{"formula": "amorphous Hf₁₇.₇Si₁₁.₉Zr₄.₄O₆₂N₄", "xc": "ML-r2SCAN+rVV10", "remark": "a learned potential made the glass", "density [g/cm³]": 6.46}
{"formula": "amorphous Y49Ga16Se35", "xc": "ML-r2SCAN+rVV10", "remark": "a learned potential made the glass", "density [g/cm³]": 5.18}
{"formula": "amorphous Al-Si-Nb-W-O (cation ratio Al:Si:Nb:W = 37:37:14:12)", "xc": "ML-r2SCAN+rVV10", "remark": "a learned potential made the glass", "density [g/cm³]": 3.33}
{"formula": "amorphous Hf-Ta-Lu-O (cation ratio Hf:Ta:Lu = 44:35:21)", "xc": "ML-r2SCAN+rVV10", "remark": "a learned potential made the glass", "density [g/cm³]": 8.90}
{"formula": "amorphous Si62Ge31Pd7 oxide", "xc": "ML-r2SCAN+rVV10", "remark": "a learned potential made the glass", "density [g/cm³]": 2.85}
{"formula": "amorphous Nb50B32Ni18", "xc": "ML-r²SCAN", "remark": "a learned potential made the glass", "density [g/cm³]": 7.75}
{"formula": "amorphous B-W-Ti-Mo (34 at.% W, 13 at.% Ti and 3 at.% Mo, balance B)", "xc": "ML-r²SCAN", "remark": "a learned potential made the glass", "density [g/cm³]": 11.51}
{"formula": "amorphous Zr-W-O (cation ratio Zr:W = 51:49)", "xc": "ML-r2SCAN+rVV10", "remark": "a learned potential made the glass", "density [g/cm³]": 5.62}
{"formula": "amorphous Mo58Hf22Cu20 oxide", "xc": "ML-r2SCAN+rVV10", "remark": "a learned potential made the glass", "density [g/cm³]": 5.76}
{"formula": "amorphous In35Al26Sn20Ge19 oxide", "xc": "ML-r2SCAN+rVV10", "remark": "a learned potential made the glass", "density [g/cm³]": 5.56}
{"formula": "amorphous Sn-Ga-Zn-O (cation ratio Sn:Ga:Zn = 46:36:18)", "xc": "ML-r2SCAN+rVV10", "remark": "a learned potential made the glass", "density [g/cm³]": 6.07}
{"formula": "amorphous In-Mg-Sn-Hf-O (cation ratio In:Mg:Sn:Hf = 37:27:23:13)", "xc": "ML-r2SCAN+rVV10", "remark": "a learned potential made the glass", "density [g/cm³]": 6.47}
{"formula": "amorphous Si-K-B-Na-O (cation ratio Si:K:B:Na = 58:24:12:6)", "xc": "ML-r2SCAN+rVV10", "remark": "a learned potential made the glass", "density [g/cm³]": 2.20}
{"formula": "amorphous Ti-In-Sb (31 at.% In and 23 at.% Sb, balance Ti)", "xc": "ML-r2SCAN+rVV10", "remark": "a learned potential made the glass", "density [g/cm³]": 6.28}
{"formula": "amorphous Te-Sb-As (17 at.% Sb and 11 at.% As, balance Te)", "xc": "ML-r2SCAN+rVV10", "remark": "a learned potential made the glass", "density [g/cm³]": 5.76}
{"formula": "amorphous As22Ge19Te59", "xc": "ML-r2SCAN+rVV10", "remark": "a learned potential made the glass", "density [g/cm³]": 5.31}